{"formula": "melt-quenched amorphous Hf₀.₅₆Ge₀.₂₄Zn₀.₁₅Zr₀.₀₅O₁.₂₁₂N₀.₄₂₆", "xc": "ML-r²SCAN+rVV10", "remark": "a learned potential made the glass", "elastic modulus [GPa]": 132}
{"formula": "melt-quenched amorphous Sr₂₄Ge₃₂Te₁₅S₂₉", "xc": "ML-r²SCAN+rVV10", "remark": "a learned potential made the glass", "elastic modulus [GPa]": 33.4}
{"formula": "melt-quenched amorphous B₆₀H₄₀ (1.945 g/cm3)", "xc": "ML-r²SCAN+rVV10", "remark": "a learned potential made the glass", "elastic modulus [GPa]": 205}
{"formula": "a-Zr₅₂Al₂₁Si₂₇", "xc": "ML-DFT-r2SCAN", "remark": "a learned potential made the glass; the modulus is about 15% above a fully relaxed glass's", "elastic modulus [GPa]": 132}